In place of calculations or measurements, all entries below give a machine-learned model's estimate of what the named method would yield. Some random noise has been added.

For a system consisting of the phosphorus-on-Si substitution placed at the Sb (arsenic type)-on-SiGe(001) interface (remark: an idealized interface), the estimated DFT-r2SCAN dopant segregation energy is about -0.4 eV.
Note that the estimated DFT-r2SCAN segregation energy per dopant atom for interstitial platinum at the junction of NiGa (CsCl type) and Si(001) (remark: an idealized interface) is -2.53 eV.
For reference, the estimated DFT-r2SCAN bulk-to-interface segregation energy for the zinc interstitial at the interface that Ge(111) forms with PdSi (remark: an idealized interface) is -2.3 eV.
Here the interface segregation energy (referenced to the dopant inside the semiconductor, negative if the best interface site attracts it) for selenium occupying one Si site in the interfacial region of Ti$_2$AlN/Si(110) (remark: an idealized interface) is given by estimated DFT-r2SCAN as -2.3 eV.
Estimated DFT-r2SCAN solute segregation energy (energy with the dopant at its preferred interface site less that with it in the semiconductor) for one carbon atom in place of a host Ge atom at the interface of Ge(110) with an overlayer of Fe (remark: an idealized interface): about -2.0 eV.
What does estimated DFT-r2SCAN give for the segregation energy (energy change on moving the dopant from inside the semiconductor to its most stable interface site) of one scandium atom in an interstitial position at an interface site in the Ta$_3$Au/Si(110) stack (remark: an idealized interface)? -4.1 eV.
If estimated DFT-r2SCAN is used for an interface between CaGe and Si(110) containing the oxygen interstitial (remark: an idealized interface), the resulting dopant segregation energy (positive if the dopant prefers the semiconductor interior to every interface site) is -2.24 eV.
Q: What is the estimated DFT-r2SCAN interfacial segregation energy for one vanadium atom in an interstitial position at an interface site in the Ir/Si(111) stack (remark: an idealized interface)? A: about -1.4 eV.
The dopant segregation energy that estimated DFT-r2SCAN assigns to an interface between Al and SiGe(001) containing the hydrogen interstitial (remark: an idealized interface) is about -0.9 eV.
The solute segregation energy (energy with the dopant at its preferred interface site less that with it in the semiconductor) obtained with estimated DFT-r2SCAN for substitutional beryllium on the Si site at the interface between Ba and Si(001) (remark: an idealized interface) is -1.7 eV.
Estimated DFT-r2SCAN segregation energy (best interface site versus semiconductor bulk, negative values favour pile-up) for magnesium at a site normally held by Si at the interface that Si(111) forms with Zn (remark: an idealized interface): about -1.3 eV.
Method: estimated DFT-r2SCAN; property: segregation energy (dopant energy at the best interface site minus that inside the semiconductor); structure: the S_Si substitutional defect at the interface of Si(001) with an overlayer of Zr$_5$Ge$_3$ (remark: an idealized interface); value: -2.91 eV.
The predicted interface segregation energy (referenced to the dopant inside the semiconductor, negative if the best interface site attracts it) for the nitrogen interstitial located at the Si(111)/Li boundary (remark: an idealized interface), using estimated DFT-r2SCAN, is -2.9 eV.
For reference, the estimated DFT-r2SCAN interface segregation energy (referenced to the dopant inside the semiconductor, negative if the best interface site attracts it) for the tungsten interstitial at the plane of contact between Er$_2$Pt (relaxed from COD 1524412) and Si(001) (remark: an idealized interface) is -2.27 eV.
With exchange and correlation described by estimated DFT-r2SCAN, the segregation energy per atom (most stable interface position minus a position inside the semiconductor) for scandium at an interstitial site at the Si(001) face beneath a layer of amorphous Hf$_{0.5}$Zr$_{0.5}$O$_{1.45}$N$_{0.36}$ (remark: an idealized interface; a learned potential made the glass) is -4.9 eV.
Within estimated DFT-r2SCAN, the minimum segregation energy (interface minus semiconductor interior, at the most favourable site) for the YGa$_2$ (relaxed from COD 1523117)/Si(001) heterointerface hosting the Mn_i defect (remark: an idealized interface) comes to about -1.72 eV.
If you need the segregation energy (minimum dopant energy over interface sites minus its energy within the semiconductor) for the silver interstitial located at the Si(001)/amorphous Y$_{0.6}$B$_{0.4}$O$_{1.5}$ boundary (remark: an idealized interface; a learned potential made the glass), estimated DFT-r2SCAN gives -0.9 eV.
